Output of a DFT surrogate for materials that may not exist (not first-principles results)

[ML-r2SCAN with HSE06 band edges] AlN(10-10) covered by ScSn2 (remark: this method failed a lab check): barrier height Φ_Bn = 2.2 eV
[ML-r2SCAN+rVV10] film of rhombohedral SrNiF6(10-10) on trigonal SrMg2N2(0001), fit 3 (remark: this method failed a lab check): work per unit area to separate the interface into two free surfaces = 2.3 J/m²
[ML-r2SCAN] Hf4Zn3Cd3Ga4Co2 [P1, No. 1]: modulus of rigidity (G) = 53 GPa
[ML-r2SCAN+rVV10] Ni2S3 [P-31m], (0001) surface: surface energy = 0.5 J/m²
[ML-r2SCAN] Pr3TaO4Cl6 [P63/m, No. 176] (remark: 4f levels left out): estimated energy gap = 4.2 eV
[ML-r2SCAN] MgAu2Sn4 [P42/mnm, No. 136]: estimated energy gap = 0.0 eV
[ML-r2SCAN] RbBeNbO4 [P31c]: high-frequency dielectric constant = 2.9
[ML-r2SCAN] Ta9VSiNiW4 [P4/mmm, No. 123], neutral W vacancy, W-rich growth conditions: defect formation energy = 3.0 eV
[ML-r2SCAN+rVV10 with HSE06 band edges] P6222 CrSi2(10-10) on Cmce LaOS(201): E_v(film) - E_v(substrate) = 0.8 eV
[ML-HSE06 + spin-orbit coupling] InGaAs (In fraction 0.8125)/InAlAs (In fraction 0.5625) heterostructure, strained to MgS0.3125Te0.6875 (110) (remark: this method failed a lab check): E_c(second layer) - E_c(first layer) = 0.5 eV
[ML-DD-RSH-CAM] Rb2Li14Pb3O14 [Immm, No. 71], O-site F (remark: further charges may be stable): (+1/0) donor level above the valence band = 4.1 eV
[ML-r2SCAN with HSE06 band edges] WIr on Si(111), with segregated Be (remark: this method failed a lab check): barrier height Φ_Bn = 0.7 eV
[an ML model of a dielectric-dependent hybrid + spin-orbit coupling] β-Al0.75In0.5Ga0.75O3/β-Al0.25In0.25Ga1.5O3 heterostructure, strained to β-Al0.75Ga1.25O3 (−201) (remark: this method failed a lab check): E_v(first layer) - E_v(second layer) = 0.2 eV
[ML-r2SCAN] 3C-SiC(001) covered by ErZn12: interface energy E_int = 2.0 J/m²
[ML-r2SCAN+rVV10] LiIO4·3H2O [P63mc, No. 186]: estimated energy gap = 3.4 eV
[ML-r2SCAN+rVV10] Be(0001) on N-ended TaN(10−12) (tungsten carbide structure) (remark: this method failed a lab check): reversible work per unit area to separate the interface into two free surfaces = 2.2 J/m²